These calculated values have been blurred a little, so none is exact

{"formula": "monoclinic ZrO2", "sg": "P21/c", "case": "N on O's site next to interstitial F", "xc": "approximate HSE06", "remark": "N_O–F_i(+4) can rearrange into a lower defect; the host may rearrange around N_O–F_i(+4); N_O–F_i can rearrange into a lower defect; the host may rearrange around F_i(0); F_i can rearrange into a lower defect", "E_bind (positive means attraction) for (N(O)-F(i))^{+4} from N(O)^{+4} + F(i)^{0} [eV]": 1.98}
{"formula": "beta-gallia", "case": "magnesium–silicon complex (MgGa–SiGa)", "xc": "approximate HSE06", "E_bind (positive means attraction) for neutral defects [eV]": 3.89}
{"formula": "diamond cubic silicon", "sg": "#227", "case": "tin–copper complex (Sn(Si)–Cu(i))", "xc": "approximate HSE06", "E_bind (positive means attraction) for (Sn(Si)-Cu(i))^{0} from Sn(Si)^{0} + Cu(i)^{0} [eV]": 0.51}
{"formula": "α-quartz germanium oxide", "case": "silicon–vacancy complex (SiGe–VGe)", "xc": "approximate HSE06", "remark": "Si_Ge–v_Ge(0) has rearranged away from the named sites; the host may rearrange around Si_Ge–v_Ge(0); Si_Ge–v_Ge can rearrange into a lower defect; v_Ge can rearrange into a lower defect", "E_bind (positive means attraction) for neutral defects [eV]": 0.22}
{"formula": "α-aluminium oxide", "case": "carbon–germanium complex (CAl–GeAl)", "xc": "approximate HSE06", "(+1/0) donor level above the valence band [eV]": 5.17}
{"formula": "wurtzite AlN", "sg": "P63mc", "case": "Be on Al's site next to Y on Al's site", "xc": "approximate HSE06", "E_bind (positive means attraction) for EF at the CBM [eV]": -0.1}
{"formula": "monoclinic hafnium dioxide", "sg": "#14", "case": "tungsten incorporated on the hafnium sublattice (WHf)", "xc": "approximate HSE06", "(0/−1) acceptor level above the valence band [eV]": 4.76}
{"formula": "3C-silicon carbide", "case": "boron–boron complex (BSi–BSi)", "xc": "approximate HSE06", "E_bind (positive means attraction) for neutral defects [eV]": 1.1}
{"formula": "HfZrO4", "sg": "Pc", "case": "N on O's site next to N on O's site, an ordered alloy", "xc": "approximate HSE06", "(+2/+1) double donor level above the valence band [eV]": 2.27}
{"formula": "InGaZnO4", "sg": "P2/m", "case": "N on O's site next to interstitial H, an ordered alloy", "xc": "approximate HSE06", "E_bind (positive means attraction) for (N(O)-H(i))^{0} from N(O)^{-1} + H(i)^{+1} [eV]": 1.81}